Machine-learning estimates, not calculations

Compound; Functional; Remark; Result
MgF2(100) [P42/mnm]/NaHF2(01-12) [R-3m] junction; ML-predicted r2SCAN+rVV10; -; work per unit area to separate the interface into two free surfaces 0.6 J/m^2
Pnma Fe3C(110) on Pm-3m NiAl(110); ML-predicted r2SCAN+rVV10; -; work per unit area to separate the interface into two free surfaces 3.2 J/m^2
Ca(111)/anti-CdI2-structured Ta2C(0001); ML-predicted r2SCAN+rVV10; this method has passed no lab check, and failed one on pairs that react; reversible work per unit area to separate the interface into two free surfaces 2.2 J/m^2
YPd3(111) [Pm-3m]/CrB(010) [Cmcm] junction; ML-predicted r2SCAN+rVV10; -; work per unit area to separate the interface into two free surfaces 3.2 J/m^2
Sn(100) on BaO(110) (rock salt structure); ML-predicted r2SCAN+rVV10; this method failed a lab check: a work of adhesion's change between two substrates; reversible work per unit area to separate the interface into two free surfaces 1 J/m^2
NbSe2(0001) [P63/mmc]/Ti3O(10-10) [P-31c] junction; ML-predicted r2SCAN+rVV10; -; work per unit area to separate the interface into two free surfaces 2.4 J/m^2
PtAl(111) [P213]/W(111) [Im-3m] junction; ML-predicted r2SCAN+rVV10; -; work per unit area to separate the interface into two free surfaces 4.8 J/m^2
CuAu3(110) [Pm-3m]/AgIn5Se8(001) [P-42m] junction; ML-predicted r2SCAN+rVV10; this method failed a lab check: work of separation; work per unit area to separate the interface into two free surfaces 1 J/m^2